# Values estimated by a neural network (not first-principles results)

## ordered Ag3Ta0.5Nb0.5S4 (#115)
ML-r²SCAN+rVV10 results
mean phonon frequency: 184 cm-1

## YEuO3 (#15)
ML-r²SCAN+U results
mean phonon frequency: 289 cm-1

## PtCu (#221)
ML-r²SCAN results
mean phonon frequency: 141 cm-1

## In2Ge2O5(OH)4 (#19)
ML-r²SCAN+rVV10 results
mean phonon frequency: 684 cm-1

## Mg2(SeO3)F2 (#62)
ML-r²SCAN results
mean phonon frequency: 363 cm-1

## Ba3Y2O5F2 (#139)
ML-r²SCAN results
mean phonon frequency: 228 cm-1

## Al6Se7 (#11)
ML-r²SCAN+rVV10 results
mean phonon frequency: 196 cm-1

## Cs4Be6Te3At2O4 (#5)
ML-r²SCAN results
mean phonon frequency: 293 cm-1